To the reader: each result here is what a machine-learned model estimates the named functional would give, not a calculation or measurement. Some random noise has been added.

For reference, the ML-estimated r²SCAN+rVV10 relaxed film-substrate work of separation for B-ended Mo2B(001) covered first with S at an areal density of 6.5 nm^-2 and then with Cd(0001) (remark: this method has passed no lab check, and failed one on pairs that react) is 0.6 J m-2.
In ML-estimated r²SCAN, the relaxed separation work associated with the In(101)-on-TiSi-ended Ti5Si3(10-11) interface carrying Zr impurities at 2.5e14 cm⁻² (remark: not checked against measurements) is about 2.1 J m-2.
With exchange and correlation described by ML-estimated r²SCAN, the relaxed separation energy per unit area for Ta(110) on BaO(110) with 10.5 H atoms per square nanometre trapped beneath the film (remark: not checked against measurements) is about 1.0 J m-2.
Property: relaxed work of separation (impurity left on the energetically preferred surface); system: Au(001)/ZnF2(110) with S impurities at 1.3e15 cm⁻² between film and substrate (remark: not checked against measurements); ML-estimated r²SCAN value: 0.1 J m-2.
Question: For β-gallia-type Ga2O3(100) covered first with H at a dose of 1.1e15 cm^-2 and then with Cu(111) (remark: this method failed a lab check: a work of adhesion's change between two substrates), what is the relaxed work of separation in ML-estimated r²SCAN+rVV10? Answer: about 0.5 J m-2.
Modelling the NiAl(110)/YF3(010) interface after the addition of 1.2e15 Zr atoms per square centimetre (remark: not checked against measurements) with ML-estimated r²SCAN, one finds that the relaxed work of separation is about 0.83 J m-2.
At the ML-estimated r²SCAN level, the film-substrate work of separation (including relaxation, with the impurity remaining on the surface where it is more stable) for the interface between Ni(001) and SrF2(111) containing Cl at 12.5 atoms per nm² (remark: not checked against measurements) is 0.0 J m-2.
For Pt(111) bonded to tetragonal zirconia-type HfO2(101) with B impurities at 2.2e14 cm⁻² in between (remark: this method failed a lab check: a work of adhesion's change between two substrates), ML-estimated r²SCAN+rVV10 gives the relaxed separation work (lower of the values for leaving the impurity on the film or on the substrate) as 1.9 J m-2.
The ML-estimated r²SCAN+rVV10 data give the work of separation for an interface holding 6.2 atoms of H per square nanometre between Pd(111) and MoO2(-101) (remark: this method has passed no lab check, and failed one on pairs that react) as 1.0 J m-2.
Applied to the Mo(110)/La2SiO5(100) interface with Ti at an areal density of 8.6 nm^-2 (remark: not checked against measurements), ML-estimated r²SCAN gives the impurity-modified work of separation as 1.1 J m-2.
Question: For Cu(001) on MoB(112) with F at a dose of 7.8e14 cm^-2 where the two meet (remark: not checked against measurements), what is the work of separation (relaxed separated slabs minus the joined interface, per unit area, with the impurity on its preferred side) in ML-estimated r²SCAN? Answer: 1.2 J m-2.
